Neural-network predictions:

Formula & Theory & Remark & Static dielectric constant \\
\hline
amorphous Ti58La42 oxide & ML-r2SCAN & a learned potential made the glass & 25.7 \\
amorphous Hf$_{0.34}$Al$_{0.3}$Zr$_{0.23}$La$_{0.13}$O$_{1.785}$ & ML-r2SCAN & a learned potential made the glass & 18.1 \\